Surrogate-model predictions

Formula, Theory, Remark, Ideal work of separation [J m⁻²]
Pm-3m ErMg(100) on Fm-3m InTe(111), ML-estimated r²SCAN+rVV10, -, 2.62
P6/mmm ZrB2 (11-20) on C2/c Pd5B2 (100), ML-estimated r²SCAN+rVV10, -, 3.68
P-3m1 Sb2Te(0001) on P42/mnm V8N(100), ML-estimated r²SCAN+rVV10, -, 2.64
Fm-3m LuS (100) on I-42d CuAlSe2 (110), ML-estimated r²SCAN+rVV10, this method failed a lab check: work of separation, 0.95
P-6m2 GaSe(0001) on C2/c LuNbO4(110), ML-estimated r²SCAN+rVV10, -, 0.38
Fd-3m SrPd2(100) on P4/mbm KAlF4(001), ML-estimated r²SCAN+rVV10, this method failed a lab check: work of separation, 0.78
R-3m Bi2GeTe4(0001) on R-3m B(10-11), ML-estimated r²SCAN+rVV10, -, 1.63
Fm-3m CaO(100) on I41/a BaMoO4(001), ML-estimated r²SCAN+rVV10, -, 0.54